C14H16F6NiO4S2 (P-1) by ML-r2SCAN+rVV10 => mean electron effective mass 13 electron masses
largely disordered SrW electrode on a-HfO2, with 7 O/nm² at the interface by ML-r2SCAN meta-GGA (remark: a learned potential made the glass) => unrelaxed work of separation 2.8 J/m²
Li24SeS7F8 (10-11) (R3) by ML-r2SCAN meta-GGA => surface energy 0.5 J/m²
Fe2RuHg (P42/mcm) by ML-r2SCAN+rVV10 => formation energy 0.2 eV per atom
orthorhombic perovskite-type strontium hafnate (001) covered by Cu3Au(111) by ML-r2SCAN+rVV10 with HSE06 band edges => electron barrier 2.3 eV
RbTaCl6 (R-3) by ML-r2SCAN meta-GGA => hole mass 4 m_e
RbAuCl4 (C2/c) by ML-r2SCAN and r2SCAN+rVV10 => static dielectric constant 5.0
rhombohedral Ba2PCl(0001) deposited on cubic barium stannate (100), fit 2 by ML-r2SCAN+rVV10 with HSE06 band edges => valence offset (film less substrate) 2.9 eV
Ca3Pd2Ga3 (Immm) by ML-r2SCAN meta-GGA => shear modulus 27 GPa
Na2CrH5 (P4/mmm) by ML-r2SCAN+rVV10 => shear modulus 25 GPa
AlGeTe3 (P-31m) by ML-r2SCAN+rVV10 (remark: without LO-TO splitting) => highest zone-center phonon frequency 316 cm⁻¹
hexagonal perovskite Ba5Ta4O15(0001)/tetragonal tin dioxide (100), fit 2 by ML-r2SCAN+rVV10 (remark: this method failed a lab check) => work of separation 0.4 J/m²
SiS2 (Fdd2), neutral S vacancy, S-rich by ML-r2SCAN+rVV10 => formation energy 2.2 eV
Al4SiS4 (Cc) by ML-r2SCAN+rVV10 (remark: without LO-TO splitting) => highest zone-center phonon frequency 527 cm⁻¹
GeS2 (I41/acd), Co substituting for S by ML-HSE06 hybrid DFT (remark: further charges may be stable) => transition level above valence band (0/-1) 2.1 eV
KNaY4Ag2Se8 (P2/m) by ML-r2SCAN meta-GGA => mean electron effective mass 0.7 electron masses
Na6InGaPd2C2 (010) (P-1) by ML-r2SCAN+rVV10 => work function 2.6 eV
Cs2MgGeTe4 (I-42m), (110) surface by ML-r2SCAN+rVV10 => ionization potential 3.2 eV
orthorhombic copper cadmium germanium sulfide (010) with an orthorhombic CaTi2O4(021) overlayer by ML-r2SCAN+rVV10 with HSE06 band edges (remark: this method failed a lab check) => electron barrier 0.5 eV
Sn (I41/amd), dilute limit of Zn doping by ML-r2SCAN meta-GGA => heat of solution from its element 0.4 eV
InGa7O12 (P-1), Si substituting for Ga by ML-DD-RSH-CAM (remark: further charges may be stable) => transition level above valence band (+1/0) 5.4 eV
YAl3(BO3)4 (P-1) by ML-r2SCAN meta-GGA => static dielectric constant 10
1L-SnS2 on a PtTe electrode by ML-r2SCAN+rVV10 with HSE06 band edges (remark: this method failed a lab check) => electron barrier 0.3 eV
berlinite-type gallium phosphate (01−12) covered by palladium(001) by ML-r2SCAN+rVV10 (remark: this method failed a lab check) => work of separation 0.9 J/m²